Task: estimate the ML-r2SCAN result for Sc8CAs3O4 [No. 166].
Answer: interband imaginary permittivity ε″ at 1.5 eV 4.20

Q: What does ML-r2SCAN+U give for MnAgMo2Se4O4 [No. 7]?
A: The A^U is 4.1.

Task: estimate the ML-r2SCAN+rVV10 result for TaF4 (tantalum fluoride) [No. 139].
Answer: tensile modulus 102 GPa

Q: What does ML-r2SCAN give for V(Sn) (q = 0) in Ba-Sr-Sn compound BaSr2Sn3 [No. 63]?
A: The vacancy-induced change in total magnetic moment is 0.000 μB.